Machine-learning estimates, not calculations

{"formula": "Fm-3m HfN(100) on R-3 ZnPdF6(12-32)", "xc": "ML-predicted r²SCAN+rVV10", "remark": "this method failed a lab check: work of separation", "work of separation [J m-2]": 5.51}
{"formula": "tetragonal BaCu2O2 (100) grown on trigonal ZrSe2 (0001)", "xc": "ML-predicted r²SCAN+rVV10", "work of separation [J m-2]": 0.7}